Crystal  Symmetry  Functional  Imaginary part of the dielectric constant due to interband transitions at 1 eV
orthorhombic La4GaCBi  Cmcm, orthorhombic  ML-r2SCAN  22
W2Cu3  C2/m  ML-r2SCAN  41
tetragonal Sr2YPt3Ge4  P-4m2, tetragonal  ML-r2SCAN  25
Al2Fe2In  P42/mnm  ML-r2SCAN  33